According to an ML model of a dielectric-dependent hybrid+SOC, the junction between SrTiO3 and Ca0.5Pb0.5SnO3 on a (001) SrTiO3 substrate (remark: this method failed a lab check) has a conduction band offset ΔEc (positive if lower in SrTiO3) of 0.68 eV.

According to an ML model of a dielectric-dependent hybrid+SOC, the junction between β-Lu1.25In0.75O3 and β-Al0.5Ga1.5O3 on a (001) β-Al1.5In0.5O3 substrate (remark: this method failed a lab check) has a conduction band offset ΔEc (positive if lower in β-Lu1.25In0.75O3) of -0.13 eV.